As4Cu3Ra3S15Sc3 [C2/c, #15], at 300 kelvin; ML-r²SCAN; lattice thermal conductivity κ_pure of isotopically pure material 0.8 W/m·K
AlBePTe [R3m, #160], at 300 kelvin; ML-r²SCAN+rVV10; lattice thermal conductivity κ_pure of isotopically pure material 64 W/m·K
Cu2S3Zr [C2/m, #12]; ML-r²SCAN+rVV10; isotope-pure κ_ph at room temperature, averaged over directions (BTE, r2SCAN) 1.7 W/m·K
NaLaTe2 [R-3m]; ML-r²SCAN+rVV10; isotope-pure κ_ph at room temperature, averaged over directions (BTE, r2SCAN) 2.2 W/m·K
LiO8P3 [C2/c, #15], at 300 kelvin; ML-r²SCAN; lattice thermal conductivity κ_pure of isotopically pure material 3 W/m·K
As7In4Rb9 [P3221, #154], at 300 kelvin; ML-r²SCAN; lattice thermal conductivity κ_pure of isotopically pure material 0.4 W/m·K
Cl2I2Sr [P42/mcm, #132]; ML-r²SCAN+rVV10; isotope-pure κ_ph at room temperature, averaged over directions (BTE, r2SCAN) 0.8 W/m·K
C6H11I3N2 [P-1, #2], temperature: 300; ML-r²SCAN+rVV10; isotope-pure κ_ph at room temperature, averaged over directions (BTE, r2SCAN) 1.0 W/m·K
Dy2CuB8O16 [P21/c], at 300 K; ML-r²SCAN; lattice thermal conductivity κ_pure of isotopically pure material 4 W/m·K
Hf2La2O5S2 [I4/mmm, #139], temperature: 300; ML-r²SCAN; isotope-pure κ_ph at room temperature, averaged over directions (BTE, r2SCAN) 9 W/m·K
As13Ge3Li9Te27 [P1, #1], temperature: 300; ML-r²SCAN+rVV10; isotope-pure κ_ph at room temperature, averaged over directions (BTE, r2SCAN) 0.5 W/m·K
Be8OS3Te4 [P-4m2, #115], at 300 kelvin; ML-r²SCAN; lattice thermal conductivity κ_pure of isotopically pure material 33 W/m·K
Nb3O6Y [P6322, #182], temperature: 300; ML-r²SCAN; isotope-pure κ_ph at room temperature, averaged over directions (BTE, r2SCAN) 28 W/m·K
Cs2Li4NaSb9 [P21, #4]; ML-r²SCAN+rVV10; isotope-pure κ_ph at room temperature, averaged over directions (BTE, r2SCAN) 0.4 W/m·K
FeO9Rb2Si3 [P-1, #2], at 300 kelvin; ML-r²SCAN+U; lattice thermal conductivity κ_pure of isotopically pure material 2.3 W/m·K
Ba3Co2O9Tm [P63/mmc, #194], at 300 kelvin; ML-r²SCAN+U; lattice thermal conductivity κ_pure of isotopically pure material 4 W/m·K
LaSe4SiTl [P21, #4], at 300 kelvin; ML-r²SCAN+rVV10; lattice thermal conductivity κ_pure of isotopically pure material 0.5 W/m·K
Ba2CaMoO6 [R3, #146], at 300 kelvin; ML-r²SCAN+U; lattice thermal conductivity κ_pure of isotopically pure material 1.8 W/m·K
Ca3Cr3HfO22SnTe3 [P-1, #2], at 300 kelvin; ML-r²SCAN+rVV10; lattice thermal conductivity κ_pure of isotopically pure material 3 W/m·K
Na2HfS3(TeS3) [P21/c], at 300 K; ML-r²SCAN; lattice thermal conductivity κ_pure of isotopically pure material 0.8 W/m·K
Na7NbO6 [P1, #1], temperature: 300; ML-r²SCAN; isotope-pure κ_ph at room temperature, averaged over directions (BTE, r2SCAN) 2.0 W/m·K
Rb2KNp2O7 [I4/mmm], at 300 K; ML-r²SCAN; lattice thermal conductivity κ_pure of isotopically pure material 3.2 W/m·K
KAgCrO4 [P21/m], at 300 K; ML-r²SCAN; lattice thermal conductivity κ_pure of isotopically pure material 0.7 W/m·K
Na5TlO4 [Pbca], at 300 K; ML-r²SCAN; lattice thermal conductivity κ_pure of isotopically pure material 1.9 W/m·K
N3Si2 [C2/c, #15]; ML-r²SCAN+rVV10; isotope-pure κ_ph at room temperature, averaged over directions (BTE, r2SCAN) 118 W/m·K
BaCl2·2H2O [P21/c, #14], at 300 kelvin; ML-r²SCAN; lattice thermal conductivity κ_pure of isotopically pure material 1.1 W/m·K
MgHgTe2 [P-4m2], at 300 K; ML-r²SCAN+rVV10; lattice thermal conductivity κ_pure of isotopically pure material 1.2 W/m·K
C2CdCsKO6 [P6322, #182]; ML-r²SCAN; isotope-pure κ_ph at room temperature, averaged over directions (BTE, r2SCAN) 1.0 W/m·K
AgGaGe2O6 [C2/c, #15], at 300 kelvin; ML-r²SCAN; lattice thermal conductivity κ_pure of isotopically pure material 1.4 W/m·K
Ba6Lu4O16 [P-1, #2], at 300 kelvin; ML-r²SCAN; lattice thermal conductivity κ_pure of isotopically pure material 2.2 W/m·K
CaCuO2 [P3121, #152]; ML-r²SCAN; isotope-pure κ_ph at room temperature, averaged over directions (BTE, r2SCAN) 4 W/m·K
Mg3Te2Se [Cc], at 300 K; ML-r²SCAN+rVV10; lattice thermal conductivity κ_pure of isotopically pure material 9 W/m·K